Machine-learning estimates, not calculations

3C-SiC (F-43m), Zn on C's site next to a vacancy of Si by estimated HSE06 hybrid DFT → binding energy (positive if they attract) (between neutral defects) 4.14 eV
ferroelectric orthorhombic hafnium dioxide, Al–Mn complex (Al(Hf)–Mn(i)) by ML-predicted HSE06 hybrid DFT → binding energy (positive if they attract) (between neutral defects) 3.69 eV
theta-aluminium oxide, Li–vacancy complex (Li(Al)–v(Al)) by ML-HSE06 hybrid DFT → binding energy (positive if they attract) (Li_Al(-2) + v_Al(-1) → Li_Al–v_Al(-3)) -0.39 eV
wurtzite gallium(III) nitride (No. 186), Ba–Mg complex (Ba(Ga)–Mg(Ga)) by surrogate HSE06 hybrid DFT (remark: shallow levels aren't counted) → transition level above valence band (+1/0) 0.15 eV